Estimates, from a fitted model

For each compound: ML-estimated Young modulus [GPa]; ML-estimated bulk modulus K [gigapascals]; ML-estimated highest phonon frequency [wavenumbers]
Ti2HgS, 130, 116, 392
Nb2AsB0.09C0.91, 307, 219, 642
La21Cr4Cu2Pd21, 53, 69, 196
MgGa2Se2O2, 74, 61, 653
Fe3PtO (Pm-3m, No. 221), 156, 175, 450
Ge0.8Al0.2, 99, 67, 320
LaH2ClO2, 68, 56, 2394
Al0.8Ni6.32Rh0.264Ru0.616, 229, 200, 315
Nb6Si5, 303, 198, 479
Lu2SnAs, 110, 79, 203
PrMgGe, 107, 62, 278
Ta2ZnOs, 267, 230, 244
Ti0.97V0.03C, 458, 243, 597
Ta4Mg2W, 186, 146, 333
Ta3TiVW, 198, 194, 291
AlFe1.56Mn0.44B2, 270, 164, 859
Ti2CTe (P63/mmc), 210, 145, 590
ordered W0.84Mo0.16, 392, 305, 243
Ti0.69V0.31C, 477, 253, 700
Al2CO4, 192, 127, 1379
GdGePtNO4, 123, 116, 948
Al0.8Co6.32W0.528Mo0.352, 255, 207, 323
YNbCuGe2O9, 136, 105, 940
Er2MgN2, 217, 130, 510